1. La₆Tl₃Cu₅Au₅ [Pmmm]: ML-r2SCAN width of the hyperbolic region 0.00 eV
2. BaLa₂Zn₃ [P4/mmm]: ML-r2SCAN width of the hyperbolic region 0.00 eV
3. MgIn₃Sn [P2₁/c]: ML-r2SCAN width of the hyperbolic region 0.00 eV
4. Ag₂SbTe₂ [P3̄m1]: ML-r2SCAN+rVV10 width of the hyperbolic region 0.00 eV
5. BaPdPtAu₃ [P6̄m2]: ML-r2SCAN width of the hyperbolic region 0.00 eV
6. CaLi₂AgIn₄ [R3̄m]: ML-r2SCAN width of the hyperbolic region 0.00 eV
7. SnIr3O8 [P42/mnm]: ML-r2SCAN width of the hyperbolic region 0.00 eV
8. Y₂Hf₈Al₃Pd₃ [C2/m]: ML-r2SCAN width of the hyperbolic region 0.00 eV
9. La₃Zn₇Cu₂Ni₆ [Cccm]: ML-r2SCAN width of the hyperbolic region 0.00 eV
10. Y₈BTe₃S₃ [R3̄m]: ML-r2SCAN+rVV10 width of the hyperbolic region 0.00 eV
11. Sc₂GeP [Cmcm]: ML-r2SCAN width of the hyperbolic region 0.00 eV
12. CuIr8P2 [P2/c]: ML-r2SCAN width of the hyperbolic region 0.00 eV
13. Sc₄RhCu₂Ge [R3̄m]: ML-r2SCAN width of the hyperbolic region 0.00 eV
14. Ta₃Nb₃Pd₂ [C2/m]: ML-r2SCAN width of the hyperbolic region 0.00 eV
15. BaPdGeP₂ [I4mm]: ML-r2SCAN width of the hyperbolic region 0.00 eV
16. TiNi₂Al₅ [I4/mmm]: ML-r2SCAN width of the hyperbolic region 0.00 eV
17. Tm5PdSb3 [P63/mcm]: ML-r2SCAN width of the hyperbolic region 0.00 eV
18. La₆Y₉Al₃Ge₂Ru [P3̄1m]: ML-r2SCAN width of the hyperbolic region 0.00 eV
19. BaCaPt₂Al₄ [Amm2]: ML-r2SCAN width of the hyperbolic region 0.00 eV
20. Pd₆PtAu₅ [Pnma]: ML-r2SCAN width of the hyperbolic region 0.00 eV
21. EuZn2 [Imma]: ML-r2SCAN width of the hyperbolic region 0.00 eV
22. Ta2VPd8 [C2/m]: ML-r2SCAN width of the hyperbolic region 0.00 eV
23. Ni2Sr4As3O2 [I4/mmm]: ML-r2SCAN+rVV10 width of the hyperbolic region 0.56 eV
24. Y2MgC2 [I4/mmm]: ML-r2SCAN width of the hyperbolic region 0.00 eV
25. Ca₁₂Al₁₅Cu₆Rh₂ [P4̄2m]: ML-r2SCAN width of the hyperbolic region 0.00 eV
26. Sc₁₇Al₈Ge₃Pd₁₆ [R3̄m]: ML-r2SCAN width of the hyperbolic region 0.00 eV
27. Ta₂FeIn [P4/mmm]: ML-r2SCAN width of the hyperbolic region 0.00 eV
28. Al₂RhAu₃Si₄ [P4̄m2]: ML-r2SCAN width of the hyperbolic region 0.00 eV
29. La₃IrPt₂ [P4/mmm]: ML-r2SCAN width of the hyperbolic region 0.00 eV
30. Ta₄AlC₂In [P6̄m2]: ML-r2SCAN width of the hyperbolic region 0.00 eV
31. Sc₂FeB₆ [Pbam]: ML-r2SCAN width of the hyperbolic region 0.00 eV
32. MgTi₂Ga₂ [P4/mbm]: ML-r2SCAN width of the hyperbolic region 0.00 eV